Crystal; Symmetry; Functional; Result
SnW2O8; P-3m1, no. 164; ML-r²SCAN+rVV10; hole mass 4.4 m_e
Rb2MoSe4; P61; ML-HSE06 with spin-orbit coupling where it matters, averaged at 300 K, over all directions; mean hole mass in HSE06 1.39 mₑ
CsGa(SO3)2; P-1; ML-r²SCAN+U; hole mass 7.0 m_e
LiFrSiF6; P-31c, no. 163; ML-r2SCAN meta-GGA; hole mass 17.5 m_e
NH4Cr(HPtO4)2; P-1, no. 2; ML-r²SCAN+U; hole mass 7.5 m_e
Ca11GaBi9; Iba2, no. 45; ML-r²SCAN+rVV10; hole mass 0.48 m_e
double perovskite Ca3ReO6; -; ML-r2SCAN meta-GGA; hole mass 5.5 m_e
C4H5As9Zn; P2_1/c, no. 14; ML-r²SCAN+rVV10; hole mass 1.38 m_e
BaHgSnS4; Pnn2, no. 34; ML-r²SCAN+rVV10; hole mass 1.37 m_e
SrZnSn2Se4S; Fdd2, no. 43; ML-r²SCAN+rVV10; hole mass 1.03 m_e
ordered Hg0.5Zn0.5S2C2N2; I-4, no. 82; ML-r2SCAN meta-GGA; hole mass 7.3 m_e
CuAl2AsSe2; I-4m2, no. 119; ML-r²SCAN+rVV10; hole mass 0.86 m_e
K3Zr2SbC4O16; Pnma, no. 62; ML-r²SCAN+rVV10; hole mass 11.3 m_e
C19H24I2N2Cu9; P1, no. 1; ML-r²SCAN+rVV10; hole mass 5.4 m_e
Rb6Ce2YSc3Te12; P2/m, no. 10; ML-r²SCAN+rVV10; hole mass 31.6 m_e
C10H14O2; P2_1/c, no. 14; ML-r²SCAN+rVV10; hole mass 6.5 m_e
LiNO2·H2O; P2_1/c, no. 14; ML-r²SCAN+rVV10; hole mass 12.5 m_e
Ba3Ga2WO9; P-1, no. 2; ML-r2SCAN meta-GGA; hole mass 6.9 m_e
RbScSnBr6; P1, no. 1; ML-r²SCAN+rVV10; hole mass 4.2 m_e
Li4Sn3O8; P-1, no. 2; ML-r2SCAN meta-GGA; hole mass 4.1 m_e
Ca5(PO4)4; P-1, no. 2; ML-r²SCAN+U; hole mass 16.2 m_e
NpTl2AgBr2Cl5; Cm, no. 8; ML-r²SCAN+rVV10; hole mass 2.64 m_e
Y2Bi4W2O15; P3; ML-r2SCAN meta-GGA; hole mass 3.6 m_e
HfCu2MnS4; P2/m; ML-r²SCAN+rVV10; hole mass 0.82 m_e
Ta2O2SeS2; P2_1/c, no. 14; ML-r²SCAN+rVV10; hole mass 1.14 m_e
Sr3YP3; P213; ML-r²SCAN+rVV10; hole mass 0.56 m_e
ordered Ba0.5Sr0.5Y2O4; Pmc2_1, no. 26; ML-r2SCAN meta-GGA; hole mass 3.8 m_e
NaIn3S5; Pbam; ML-HSE06 with spin-orbit coupling where it matters, averaged at 300 K, over all directions; mean hole mass in HSE06 1.50 mₑ
LaGa3(BO3)4; R32, no. 155; ML-r2SCAN meta-GGA; hole mass 5.0 m_e
NaPaCl6; C2/m, no. 12; ML-r²SCAN+rVV10; hole mass 3.10 m_e
H28C18S4Br2O7; P2_12_12_1, no. 19; ML-r²SCAN+rVV10; hole mass 15.2 m_e
Tl2Cd2TeO6; C2/m, no. 12; ML-r²SCAN+U; hole mass 0.92 m_e